# Machine-learning estimates for possibly hypothetical materials

Compound  Symmetry  Theory  Strongest infrared line [cm-1]
SrCuTeF  P4/nmm  ML-DFT (r2SCAN)  231
Ba3SrSb2O9  P-1  ML-DFT (r2SCAN)  545
Hg2CrO4  C2/c  ML-DFT (r2SCAN)  703
NdGaO3  C2/c, no. 15  ML-DFT (r2SCAN)  429
Na4Ca12Se9S9  Pnn2, no. 34  ML-r²SCAN+rVV10 and r²SCAN  222
KLaBe(CN)6  P-31c, no. 163  ML-DFT (r2SCAN)  1904
ZnZr(TeO4)3  R3c, no. 161  ML-DFT (r2SCAN)  654
CaSr4Te5  I4/mmm, no. 139  ML-r²SCAN+rVV10 and r²SCAN  129
Y2O2S  P-3m1, no. 164  ML-DFT (r2SCAN)  371
YHf4FeSn2O13  Pnma, no. 62  ML-r²SCAN+U and HSE06  379
SrCoAsO5  C2/c, no. 15  ML-r²SCAN+U and HSE06  651
C10H13NO4  P-1, no. 2  ML-DFT (r2SCAN)  2450
Ba2LaGaO5  Imma, no. 74  ML-DFT (r2SCAN)  328
Ag2CoI4  I-42m, no. 121  ML-r²SCAN+U+rVV10 and HSE06  173
NbAlV2SbO11  Amm2  ML-r²SCAN+U and HSE06  382
Ba5Au2O8  I4/mmm, no. 139  ML-DFT (r2SCAN)  468